# Values estimated by a neural network for possibly hypothetical materials

ML-HSE06 on a learned potential's paths run on rhombohedral Cu₃O₆RhSm (R-3c), copper vacancy (V_Cu) diffusion, ion charge: 2, path: the easiest finished: migration energy barrier = 0.9 eV